Machine-learning estimates, not calculations

Q: What does ML-r2SCAN+rVV10 give for a bcc Na(110)/rhombohedral SrCN₂(112̄0) stack (remark: this method failed a lab check: work of separation)?
A: The interfacial work of separation is 0.47 J m⁻².

Task: estimate the ML-r2SCAN+rVV10 result for an anti-ThCr2Si2-type La₂BiO₂(103)/trigonal CaMg₂Sb₂(0001) stack (remark: this method failed a lab check: work of separation).
Answer: interfacial work of separation 0.97 J m⁻²